* hexagonal gallium antimonide (P6<sub>3</sub>mc), antimony self-interstitial: ML-r2SCAN+rVV10 with HSE06 band edges (remark: further charges may be stable) ε(-/0) − E<sub>v</sub> 0.4 eV
* triclinic SrTh<sub>4</sub>(AsO<sub>4</sub>)<sub>6</sub> (P1), lithium substituting for strontium: ML-r2SCAN with HSE06 band edges (remark: further charges may be stable) ε(-/0) − E<sub>v</sub> 1.6 eV
* rhombohedral HgIn<sub>4</sub>As<sub>4</sub>Te (R3m), nitrogen substituting for tellurium: ML-r2SCAN+rVV10 with HSE06 band edges (remark: further charges may be stable) ε(-/0) − E<sub>v</sub> 0.0 eV
* half-Heusler ZrPtSn, platinum-site vacancy: ML-r2SCAN with HSE06 band edges (remark: further charges may be stable) ε(-/0) − E<sub>v</sub> 1.0 eV
* ZnSiP2 (P21), interstitial P: ML-r2SCAN with HSE06 band edges (remark: further charges may be stable) ε(-/0) − E<sub>v</sub> 1.2 eV
* tetragonal zirconium silicate (I4<sub>1</sub>/amd), manganese substituting for zirconium: ML-r2SCAN (remark: further charges may be stable) ε(-/0) − E<sub>v</sub> 1.7 eV
* wurtz-stannite Li<sub>2</sub>CdSnS<sub>4</sub>, nitrogen substituting for sulfur: ML-HSE06 (remark: further charges may be stable) ε(-/0) − E<sub>v</sub> 1.5 eV
* rhombohedral YAlSe<sub>3</sub> (R3m), fluorine substituting for selenium: ML-HSE06 (remark: further charges may be stable) ε(-/0) − E<sub>v</sub> 1.9 eV
* monoclinic La<sub>2</sub>ScAlO<sub>6</sub> (P2<sub>1</sub>/c), calcium substituting for lanthanum: ML-r2SCAN with HSE06 band edges (remark: further charges may be stable) ε(-/0) − E<sub>v</sub> 0.6 eV
* cubic YGa<sub>7</sub>As<sub>8</sub> (F-43m), magnesium substituting for yttrium: ML-HSE06 (remark: further charges may be stable) ε(-/0) − E<sub>v</sub> 0.1 eV
* Sn7GeO16 (Immm), Sb on Ge's site: ML-HSE06 (remark: further charges may be stable) ε(-/0) − E<sub>v</sub> 3.3 eV
* monoclinic calcium azide (P2<sub>1</sub>/m), oxygen substituting for nitrogen: ML-HSE06 (remark: further charges may be stable) ε(-/0) − E<sub>v</sub> 2.9 eV